Neural-network predictions for real and hypothetical materials (not calculations)

With ML-r²SCAN+rVV10 with HSE06 band edges, we obtain for Pnma SrHfO3(010) on Fm-3m MnS(100) a valence band offset (SrHfO3 relative to MnS) of -2.87 eV.
With ML-r²SCAN+rVV10, we obtain for ClH12NNa2O8P2Ti2 (P2_1/m, #11) a formation energy from the elements of -1.56 eV/atom.
With ML-HSE06+SOC, we obtain for CdSe/CdxMg1−xSe (x = 0.625), coherently strained to (001)-oriented InP (remark: this method failed a lab check) a valence band offset (CdSe relative to Cd0.625Mg0.375Se) of 0.30 eV.
Calculations on In0.3125Al0.6875As0.5625P0.4375/Al0.5625Ga0.4375As0.6875P0.3125, coherently strained to (001)-oriented GaAs with ML-HSE06+SOC (remark: this method failed a lab check) yield a conduction band offset (Al0.5625Ga0.4375As0.6875P0.3125 relative to In0.3125Al0.6875As0.5625P0.4375) of 0.03 eV.
Calculations on amorphous 85ZnO·8SnO2·7SiO2 with ML-DFT-r2SCAN (remark: a learned potential made the glass) yield a static relative permittivity εr of 12.2.
Calculations on Ba3S6Sc2 (I4/mmm, #139) with ML-r²SCAN and r²SCAN+rVV10 yield a static dielectric constant κ of 16.7.
With ML-DFT-r2SCAN, we obtain for WC on InGaP2(001) an interfacial energy γ of 2.15 J/m2.
With ML-DFT-HSE06, we obtain for CuLiO4Sb (P2_1/c, #14) a predicted energy gap of 3.56 eV.
Calculations on a vacant N site (Va_N) in N2ZnZr (P3m1, #156) with an ML model of the study of a defect (r²SCAN+rVV10, against HSE06's band edges) (remark: further charges may be stable) yield an E_form (mid-gap Fermi level, growth conditions favoring the defect) of 1.55 eV.
With ML-r²SCAN+rVV10, we obtain for hexagonal MoTe2(0001) covered by B2 TiTc(111) (remark: this method failed a lab check) a work of separation per unit area of 1.67 J/m2.
Calculations on Va_Zn migration in SrZn2 (Imma, #74) (path: the easiest) with ML-r²SCAN on a learned potential's paths yield an E_mig of 0.72 eV.
Calculations on the (101) surface plane of ordered W0.75Mo0.25C (Fmm2, #42) with ML-DFT-r2SCAN yield a work function φ of 4.49 eV.
With ML-r²SCAN+rVV10, we obtain for the (010) surface of SrAl2S4 (Cccm) a VBM depth below vacuum of 4.71 eV.
Calculations on the (100) surface plane of Ge2LuPt2 (P4/nmm, #129) with ML-DFT-r2SCAN yield a work function φ of 4.43 eV.
Calculations on MoNiTaO (P4/nmm) with ML-DFT-r2SCAN yield a formation energy from the elements of -0.95 eV/atom.
Calculations on O6ScTi8 (P2/c, #13) with ML-DFT-r2SCAN yield an ωp of 1.96 eV.
Calculations on Fe on c-BN(110) with ML-r²SCAN with HSE06 band edges (remark: this method failed a lab check) yield an n-type Schottky barrier height of 2.96 eV.
With ML-TASK, we obtain for Ga2N4SiSr (Pmn2_1, #31) a predicted energy gap of 3.46 eV.
With ML-DFT-r2SCAN, we obtain for Ge2Ru3Zn (Cmmm, #65) a shear modulus of 96 GPa.
With ML-r²SCAN with HSE06's shift, we obtain for a-As34Sb19Te23Se24 (remark: a learned potential made the glass; this method failed a lab check) a predicted Tauc band gap of 0.90 eV.
Calculations on Ra(BF4)2 (C2/m) with ML-DFT-r2SCAN yield a CBM effective mass of 0.61 m0.
With ML-DFT-r2SCAN, we obtain for Ag2S4SnY (I-4m2, #119) a formation energy from the elements of -0.90 eV/atom.
Calculations on amorphous HfO2 on GaAs with ML-r²SCAN with hybrid band edges, after melting in r²SCAN (remark: this method failed a lab check) yield an electron tunneling barrier of 2.07 eV.
With ML-r²SCAN+U, we obtain for Ac2AlTe6Ti (P-1, #2) an effective mass of holes of 2.32 m0.